Within ML-DFT (r2SCAN), the a-Al2O3–MoAl interface (remark: a learned potential made the glass) is found to have an ideal work of separation with unrelaxed surfaces of 1.6 J/m^2.

Within ML-r²SCAN with HSE06 band edges, interstitial Al in Ca2TiSnSi2O10 (space group P-1) (in the growth that favours it most) (remark: further charges may be stable) is found to have a formation energy with the Fermi level at midgap of 0.6 eV.

Within ML-DFT (r2SCAN), tetragonal Ca8AsN3Cl4 (space group I41/amd) is found to have an electronic dielectric constant of 4.6.

Within ML-r²SCAN+rVV10, orthorhombic Nb5La4Si3Ge3N (space group Cmmm) is found to have a compression modulus of 116 GPa.

R-3m Ba3As2O8(01-12) on Immm K2PtS2(001) was studied in ML-r²SCAN+rVV10 with HSE06 band edges, where its valence-band offset (film minus the substrate) equals -3.6 eV.

Within ML-r²SCAN+rVV10, tetragonal Pd5Sc4Ba (space group P4/mmm) is found to have a shear modulus μ of 33 GPa.

Ge0.34As0.37Se0.04S0.25 glass was studied in an ML model of a learned potential, where its density equals 4.1 g/cc.

Within ML-DFT (r2SCAN), tetragonal IrBaTe2 (space group P4/nmm) is found to have a predicted band gap Eg of 0.0 eV.

trigonal Fe2LaSr3O9 (space group P-3m1) was studied in ML-r²SCAN+U, where its compression modulus equals 138 GPa.

Within ML-r²SCAN+D4, a (11-20)-oriented surface of rhombohedral Mo6HfS14Br12 (space group R-3m) is found to have an ionization potential of 6.2 eV.

Within ML-DFT (r2SCAN), a neutral B vacancy defect in orthorhombic Sr6AlB14W (space group Cmcm) (B-rich limit) is found to have an E_form of 2.2 eV.

Si0.5Ta0.28Ti0.22O2.14 glass was studied in ML-DFT (r2SCAN) (remark: a learned potential made the glass), where its predicted Eg (with band tails) equals 3.5 eV.